Learned estimates of DFT results for real and hypothetical materials.

compound; theory; remark; low-frequency dielectric constant
amorphous Si44Zn32Bi24 oxide; ML-r2SCAN; a learned potential made the glass; 10.8
amorphous Mo89La11 oxide; ML-r2SCAN; a learned potential made the glass; 13.4
non-crystalline Sn15.1Ga10.5Si7.7Hf1.8O64.9; ML-r2SCAN; a learned potential made the glass; 11.2
non-crystalline Al19.9Zr15Sr2.6O62.5; ML-r2SCAN; a learned potential made the glass; 14.6
non-crystalline Y14.4La12.1P11.4O49.7N12.4; ML-r2SCAN; a learned potential made the glass; 17.5
amorphous Si₀.₃Zr₀.₂₈Y₀.₂₇Sr₀.₁₅O₁.₇₁₅; ML-r2SCAN; a learned potential made the glass; 13.9
non-crystalline Zn24Ga13.5Hf6.1O56.4; ML-r2SCAN; a learned potential made the glass; 13.6
amorphous Sb37Ge16S25Te22; ML-r2SCAN; a learned potential made the glass; 30.0